Surrogate-model predictions

| Crystal | Theory | Remark | Work of separation [J/m²] |
|---|---|---|---|
| Mg(0001) on TaSi2(0001) (C40 structure) | ML-estimated r2SCAN+rVV10 | this method has passed no lab check, and failed one on pairs that react | 2.16 |
| Im-3m Mo(100) on Fm-3m HoTe(100) | ML-estimated r2SCAN+rVV10 | - | 2.68 |